Surrogate-model predictions

With surrogate r²SCAN+rVV10, we obtain for BaPd(111)/WSi2(001) an interface separation energy of 2.32 J m⁻².

With surrogate r²SCAN+rVV10, we obtain for Pnnm CuSe2(010) on Fd-3m MgIn2S4(100) (remark: this method failed a lab check: work of separation) an interface separation energy of 0.25 J m⁻².

Calculations on Au(110)/Hf5Al3N(10-10) with surrogate r²SCAN+rVV10 yield an interface separation energy of 3.62 J m⁻².

Calculations on NiTe2(0001)/InSe(0001) [P6_3/mmc] with surrogate r²SCAN+rVV10 (remark: this method failed a lab check: work of separation) yield an interface separation energy of 0.35 J m⁻².

With surrogate r²SCAN+rVV10, we obtain for Sn(100)/YCo5(10-10) an interface separation energy of 3.42 J m⁻².

Calculations on P63/mmc YCuO2(11-22) on R-3m LiRhO2(10-14) with surrogate r²SCAN+rVV10 yield an interface separation energy of 1.62 J m⁻².

With surrogate r²SCAN+rVV10, we obtain for Pm-3m SrTl(110) on I4/m CsAgO(110) (remark: this method failed a lab check: work of separation) an interface separation energy of 0.85 J m⁻².

With surrogate r²SCAN+rVV10, we obtain for P-6m2 WC(10-11) on P42/mnm IrO2(100) an interface separation energy of 4.16 J m⁻².

With surrogate r²SCAN+rVV10, we obtain for Re(0001) on SrMoO4(112) (scheelite structure) (remark: this method failed a lab check: a work of adhesion's change between two substrates) a work of interfacial separation per unit area of 0.83 J m⁻².

With surrogate r²SCAN+rVV10, we obtain for Ta2Si(112)/Sb2Te(0001) an interface separation energy of 2.21 J m⁻².

Calculations on fcc Co(100)/TaB2(10-12) with surrogate r²SCAN+rVV10 yield an interface separation energy of 3.9 J m⁻².

With surrogate r²SCAN+rVV10, we obtain for Pmmn Ag3Sn(001) on Pnma Pd3B(110) an interface separation energy of 2.61 J m⁻².

Calculations on SrTl(110)/Sb2Se3(100) with surrogate r²SCAN+rVV10 (remark: this method failed a lab check: work of separation) yield an interface separation energy of 1.09 J m⁻².

Calculations on TiAl(110)/TmMg(110) with surrogate r²SCAN+rVV10 yield an interface separation energy of 2.38 J m⁻².

With surrogate r²SCAN+rVV10, we obtain for VN(100)/TiSi2(010) [Cmcm] an interface separation energy of 2.29 J m⁻².

With surrogate r²SCAN+rVV10, we obtain for PtTe(0001)/CdSiAs2(110) (remark: this method failed a lab check: work of separation) an interface separation energy of 0.33 J m⁻².

With surrogate r²SCAN+rVV10, we obtain for Nb3Au(110)/LaZn(110) an interface separation energy of 3.03 J m⁻².

Calculations on Ir(111)/olivine-structured BeAl2O4(100) with surrogate r²SCAN+rVV10 (remark: this method failed a lab check: a work of adhesion's change between two substrates) yield a work of interfacial separation per unit area of 1.54 J m⁻².

Calculations on Na2Se(111)/CaCd2Sb2(01-11) with surrogate r²SCAN+rVV10 yield an interface separation energy of 0.21 J m⁻².

Calculations on NiSb(10-11)/Sr2TiO4(001) with surrogate r²SCAN+rVV10 (remark: this method failed a lab check: work of separation) yield an interface separation energy of 1.15 J m⁻².

Calculations on HfW2(100)/ZnTiO3(10-14) with surrogate r²SCAN+rVV10 (remark: this method failed a lab check: work of separation) yield an interface separation energy of 2.84 J m⁻².

Calculations on Pd(001)/FeB-structured TiSi(001) with surrogate r²SCAN+rVV10 (remark: this method has passed no lab check, and failed one on pairs that react) yield a work of interfacial separation per unit area of 4.18 J m⁻².

Calculations on FeNi3(110)/tetragonal ZrO2(100) with surrogate r²SCAN+rVV10 (remark: this method failed a lab check: work of separation) yield an interface separation energy of 2.53 J m⁻².

With surrogate r²SCAN+rVV10, we obtain for P4132 Nb3Al2C(110) on I-43d Sc4C3(110) (remark: this method failed a lab check: work of separation) an interface separation energy of 3.28 J m⁻².